These notes report only estimates from a machine-learned model of what the named methods would give, not calculations or measurements. Some random noise has been added.

For the relaxed work of adhesion for the Ir(111)/Ru-ended RuSi(111) (caesium chloride structure) interface after the addition of Mn at a dose of 4.6e14 cm^-2 (remark: this method has passed no lab check, and failed one on pairs that react), the surrogate r2SCAN+rVV10 value is 4.34 J/m².
Within the surrogate r2SCAN approximation, the work of separation after relaxation for the Cu(111)/corundum-type Al2O3(11-20) stack with 3.7 atoms of O per square nanometre between the layers (remark: not checked against measurements) takes the value 1.54 J/m2.
With surrogate r2SCAN+rVV10, the relaxed separation energy per unit area for Cr(110) bonded to rock salt-type VC(001) with 9.1 atoms of S per square nanometre in between (remark: this method has passed no lab check, and failed one on pairs that react) is about 0.6 J/m².
The work of separation (relaxed separated slabs minus the joined interface, per unit area, with the impurity on its preferred side) for the Ga(010)/SiC(11-20) (4H structure) interface with S at a dose of 1.0e15 cm^-2 (remark: this method failed its lab check), according to surrogate r2SCAN+rVV10, is 1.5 J/m².
System: Pd(111) on HfO2(101) (tetragonal zirconia structure) with a sheet density of 6.7e14 C atoms per cm² between them (remark: this method failed a lab check: a work of adhesion's change between two substrates); functional: surrogate r2SCAN+rVV10; film-substrate work of separation (including relaxation, with the impurity remaining on the surface where it is more stable): 1.62 J/m².
For a system consisting of the Cd(0001)/baddeleyite-type HfO2(001) junction incorporating 1.0e15 H atoms per square centimetre (remark: this method failed a lab check: a work of adhesion's change between two substrates), the surrogate r2SCAN+rVV10 relaxed interfacial work of separation is 0.3 J/m2.
